Predictions of a model fitted to DFT for real and hypothetical materials (not first-principles results):

Calculations on TlCd2H5 (P-43m) with ML-DFT (r2SCAN) yield a m_h* of 0.5 m₀. Calculations on MoPuO4(OH)2 (P-1) with ML-DFT (r2SCAN) yield a m_h* of 2.9 m₀. With ML-DFT (r2SCAN), we obtain for La2CuPaSe5 (Pnma) a m_h* of 4 m₀. With ML-r²SCAN+U, we obtain for FeTe3O7I (I4/mmm) a m_h* of 1.1 m₀. Calculations on Cu2In2O5 (Pna2_1) with ML-DFT (r2SCAN) yield a m_h* of 9 m₀. With ML-DFT (r2SCAN), we obtain for CdSc2S4 (Cmcm) a m_h* of 0.8 m₀. Calculations on Zr2Sn3Ge2Te9S12 (P-1) with ML-r²SCAN+rVV10 yield a m_h* of 1.0 m₀. With ML-r²SCAN+rVV10, we obtain for RaSb2F12 (C2) a m_h* of 24 m₀. With ML-DFT (r2SCAN), we obtain for Ag2HgSiSe4 (I-4) a m_h* of 1.0 m₀. Calculations on AgLu(SeO4)2 (Imm2) with ML-DFT (r2SCAN) yield a m_h* of 6 m₀. With ML-DFT (r2SCAN), we obtain for CaZn(SO4)2 (C2/m) a m_h* of 2.4 m₀. With ML-r²SCAN+rVV10, we obtain for C7H5CaNO5 (P21/c) a m_h* of 9 m₀. Calculations on C15H16Cl2B2Tl (P-1) with ML-r²SCAN+rVV10 yield a m_h* of 5 m₀. Calculations on CeZr2F11 (Ibam) with ML-r²SCAN+U yield a m_h* of 48 m₀. With ML-r²SCAN+rVV10, we obtain for Na2TcCl6 (R-3) a m_h* of 4 m₀. With ML-DFT (r2SCAN), we obtain for LaAsS3 (P21/m) a m_h* of 0.8 m₀.